However they are worded, all statements below give machine-learned estimates of the named method's results, not calculations or measurements. Some random noise has been added.

Note that the ML-predicted HSE06 binding energy (drop in energy from two distant neutral defects to one neutral pair) for the Ge-on-B substitution and substitutional Be on the B site on neighbouring sites in BN (P63/mmc) is about 4.5 eV.
Question: For P on the O sublattice and a single Mo atom replacing Sn side by side in SnO2 (P42/mnm), what is the binding energy (drop in energy from two distant neutral defects to one neutral pair) in ML-predicted HSE06? Answer: about 1.1 eV.
In the ML-predicted HSE06 description of interstitial Ti directly beside the Zn_i defect in MoS2 (P63/mmc), the association energy (energy released on pairing, with all species neutral) is 0.8 eV.
In this work, the pair binding energy for a single Au interstitial next to Ta at an interstitial site in wurtzite GaN (remark: all defects neutral) at the ML-predicted HSE06 level is about 1.63 eV.
What does ML-predicted HSE06 give for the pair binding energy (energy of the isolated neutral defects minus that of the neutral pair) of H on the O sublattice and an extra Na atom between lattice sites side by side in rutile TiO2? about 1.9 eV.
The neutral complex binding energy obtained with ML-predicted HSE06 for the 1NN complex of interstitial Sc with C at a site normally held by O in monoclinic ZrO2 is about 4.4 eV.
For the nearest-neighbour configuration of substitutional Be on the In site and one Mo atom in an interstitial position in InGaAs2 (P-4m2), the association energy (energy released on pairing, with all species neutral) at the ML-predicted HSE06 level of theory is 1.2 eV.
For a complex of a single Ca atom replacing Zr and vanadium at an interstitial site at nearest-neighbour separation in ZrSiO4, the pair binding energy (neutral charge states, negative if unbound) expected from ML-predicted HSE06 is 6.9 eV.
System: La2O3 with vanadium on the La sublattice sitting right next to a single F interstitial; functional: ML-predicted HSE06; pair dissociation energy (energy needed to split the neutral pair into isolated neutral defects): about 4.43 eV.
